{"compound": "NbSr3O5", "space_group": "P4/mmm", "method": "ML-r2SCAN+rVV10", "formation energy [eV/atom]": -3.06}